Wherever a method is named below, the value is a machine-learned estimate of what it would give, not a calculation or measurement. Some random noise has been added.

In the case of Hf substituting for Be in the first coordination shell of one F atom in an interstitial position in BeO (P63mc), the pairing energy (isolated neutral defects minus neutral pair, positive if bound) from surrogate HSE06 is about 7.7 eV.
For Mo substituting for In next to an extra Co atom between lattice sites in bixbyite In2O3 (remark: all defects neutral), we find the surrogate HSE06 pair binding energy to be about 0.2 eV.
Surrogate HSE06 puts the binding energy (energy released when two neutral defects form a neutral pair) for the product of the Li interstitial falling into a vacant N site in cubic BN at about 3.8 eV.
According to surrogate HSE06, the binding energy (cost of moving the two defects far apart, all species neutral) for interstitial Na and interstitial Co in adjacent positions in the monoclinic HfO2 lattice equals about 0.9 eV.
The defect-pair binding energy (all species neutral, positive for attraction) for the Re-on-C substitution paired with an extra Pd atom between lattice sites at nearest-neighbour distance in C (Fd-3m), according to surrogate HSE06, is 4.5 eV.
If you need the defect-defect binding energy for SrTiO3 (I4/mcm) containing Sn on the Sr sublattice and the Te_O substitutional defect as nearest neighbours (remark: all defects neutral), surrogate HSE06 gives 1.22 eV.
For the Ru-on-Si substitution and interstitial Mn on neighbouring sites in HfSiO4 (I41/amd), the binding energy (neutral pair relative to its separate neutral parts, positive if bound) at the surrogate HSE06 level of theory is about 5.7 eV.
Estimated pairwise binding energy for the product of one Na atom in an interstitial position falling into a vacancy left by a missing O atom in SrTiO3 (remark: all defects neutral) (surrogate HSE06): 1.2 eV.
Surrogate HSE06 predicts the neutral binding energy (referenced to the two isolated neutral defects, positive if pairing is favoured) for Sb occupying one As site and one Sn atom in place of a host In atom in adjacent positions in the In0.5Ga0.5As, with In and Ga in alternate (001) planes (the real alloy is mostly random) lattice to be 0.4 eV.
With surrogate HSE06, the binding energy for the O monovacancy directly beside a single Sr atom replacing Zn in ZnO (remark: all defects neutral) is 0.56 eV.
For H occupying one O site adjacent to a single Be atom replacing Sc in bixbyite Sc2O3, surrogate HSE06 gives the binding energy (separated minus paired, all defects neutral) as 1.4 eV.
For the centre in anatase TiO2 resulting from the capture of an extra Sc atom between lattice sites by a vacant O site, the surrogate HSE06 pairing energy (isolated neutral defects minus neutral pair, positive if bound) is -0.6 eV.
With the surrogate HSE06 functional, the defect-pair binding energy (all species neutral, positive for attraction) for a complex of interstitial Ni and one Sb atom in place of a host O atom at nearest-neighbour separation in BeO works out to 6.1 eV.
